Estimated by a model fitted to DFT

{"formula": "I4/mmm Rb2HgO2(001) on Fm-3m PrN(100)", "xc": "ML-r2SCAN+rVV10", "work of separation [J/m2]": 0.36}
{"formula": "Sr₃BiN(110) [Pm3̄m] covered by CaCl₂(010) [Pnnm]", "xc": "ML-r2SCAN+rVV10", "work of separation [J/m2]": 0.42}
{"formula": "BaS₃(001) [P4̄2₁m] covered by OsAl₂(001) [I4/mmm]", "xc": "ML-r2SCAN+rVV10", "work of separation [J/m2]": 1.76}
{"formula": "Rh(001) on RuB2(110) (ruthenium diboride structure)", "xc": "ML-r2SCAN+rVV10", "remark": "this method has passed no lab check, and failed one on pairs that react", "work of separation [J/m2]": 4.97}
{"formula": "Nb(110) [Im3̄m] covered by Mo₃Ga(110) [Pm3̄n]", "xc": "ML-r2SCAN+rVV10", "work of separation [J/m2]": 4.8}
{"formula": "MgO(100) [Fm3̄m] covered by Gd₂BiO₂(001) [I4/mmm]", "xc": "ML-r2SCAN+rVV10", "remark": "this method failed a lab check: work of separation", "work of separation [J/m2]": 0.74}
{"formula": "Nb₂O₅(001) [C2/c] covered by Ag₂F(011̄1) [P3̄m1]", "xc": "ML-r2SCAN+rVV10", "remark": "this method failed a lab check: work of separation", "work of separation [J/m2]": 1.26}
{"formula": "BaSnF₆(112̄0) [R3̄] covered by HoMg(110) [Pm3̄m]", "xc": "ML-r2SCAN+rVV10", "remark": "this method failed a lab check: work of separation", "work of separation [J/m2]": 3.31}
{"formula": "Fd-3m TiW(110) [bcc (110)] on Pm-3m LuMg(100)", "xc": "ML-r2SCAN+rVV10", "work of separation [J/m2]": 3.02}
{"formula": "KO(110) [Cmce] covered by Ni(100) [Fm3̄m]", "xc": "ML-r2SCAN+rVV10", "remark": "this method failed a lab check: work of separation", "work of separation [J/m2]": 0.86}
{"formula": "Ru₂Si(010) [Pnma] covered by LaGa₂(0001) [P6/mmm]", "xc": "ML-r2SCAN+rVV10", "work of separation [J/m2]": 3.11}
{"formula": "HfO₂(010) [Pbca] covered by NbP(001) [I4₁md]", "xc": "ML-r2SCAN+rVV10", "remark": "this method failed a lab check: work of separation", "work of separation [J/m2]": 3.07}
{"formula": "Ce(111)/rock salt-structured NbC(001) interface", "xc": "ML-r2SCAN+rVV10", "remark": "this method has passed no lab check, and failed one on pairs that react", "work of separation [J/m2]": 2.5}
{"formula": "I-42d AgGaTe2(101) on P-4m2 InGaSb2(100) [zincblende (110)]", "xc": "ML-r2SCAN+rVV10", "work of separation [J/m2]": 0.54}
{"formula": "GaGeTe(0001) [R3̄m] covered by BaZrO₃(100) [Pm3̄m]", "xc": "ML-r2SCAN+rVV10", "work of separation [J/m2]": 0.34}
{"formula": "R-3m RbErO2(0001) on Fm-3m SnF3(111)", "xc": "ML-r2SCAN+rVV10", "work of separation [J/m2]": 0.82}
{"formula": "R-3c LaCuO3(01-12) on Fm-3m Ag(100)", "xc": "ML-r2SCAN+rVV10", "work of separation [J/m2]": 2.16}
{"formula": "Bi(0001)/anti-CdI2-structured Nb₂C(011̄1) interface", "xc": "ML-r2SCAN+rVV10", "remark": "this method has passed no lab check, and failed one on pairs that react", "work of separation [J/m2]": 1.51}
{"formula": "KInTe₂(110) [I4/mcm] covered by Cr₃C₂(100) [Pnma]", "xc": "ML-r2SCAN+rVV10", "remark": "this method failed a lab check: work of separation", "work of separation [J/m2]": 1.99}
{"formula": "Cu(110) [Fm3̄m] covered by Ir₂P(110) [Fm3̄m]", "xc": "ML-r2SCAN+rVV10", "work of separation [J/m2]": 3.09}
{"formula": "BN(111)B [F4̄3m] covered by Ti₅Al₂C₃(0001) [R3̄m]", "xc": "ML-r2SCAN+rVV10", "remark": "this method failed a lab check: work of separation", "work of separation [J/m2]": 4.06}
{"formula": "Mg₄Nb₂O₉(0001) [P3̄c1] covered by Cu₃Al(100) [Pmmn]", "xc": "ML-r2SCAN+rVV10", "remark": "this method failed a lab check: work of separation", "work of separation [J/m2]": 0.84}
{"formula": "Rb₂S₃(110) [Cmc2₁] covered by RbF(100) [Fm3̄m]", "xc": "ML-r2SCAN+rVV10", "work of separation [J/m2]": 0.21}
{"formula": "Ba₂BiSbO₆(0001) [R3̄] covered by Sb₂TeSe₂(0001) [R3m]", "xc": "ML-r2SCAN+rVV10", "work of separation [J/m2]": 0.27}
{"formula": "SrTiO₃(110) [Pm3̄m] covered by Pt₅Se₄(001) [P2₁/c]", "xc": "ML-r2SCAN+rVV10", "remark": "this method failed a lab check: work of separation", "work of separation [J/m2]": 0.6}
{"formula": "SnSe₂(0001) [P3̄m1] covered by GaP(111)B [F4̄3m]", "xc": "ML-r2SCAN+rVV10", "work of separation [J/m2]": 0.46}
{"formula": "Pmmn Cu3Al(001) on R32 Ni3Se2(10-11)", "xc": "ML-r2SCAN+rVV10", "work of separation [J/m2]": 1.58}
{"formula": "ThSiO₄(110) [I4₁/amd] covered by Nb(110) [Im3̄m]", "xc": "ML-r2SCAN+rVV10", "remark": "this method failed a lab check: work of separation", "work of separation [J/m2]": 1.73}
{"formula": "Sc₂Si₂O₇(110) [C2/m] covered by NbC(100) [Fm3̄m]", "xc": "ML-r2SCAN+rVV10", "remark": "this method failed a lab check: work of separation", "work of separation [J/m2]": 1.3}
{"formula": "Fd-3m Ge(111) on P4/nmm PbClF(001)", "xc": "ML-r2SCAN+rVV10", "work of separation [J/m2]": 0.44}
{"formula": "Cmcm YGe(001) on I-42m Ag2BaGeS4(100)", "xc": "ML-r2SCAN+rVV10", "remark": "this method failed a lab check: work of separation", "work of separation [J/m2]": 1.1}
{"formula": "SnO₂(110) [P4₂/mnm] covered by BaS₃(100) [P4̄2₁m]", "xc": "ML-r2SCAN+rVV10", "work of separation [J/m2]": 1.39}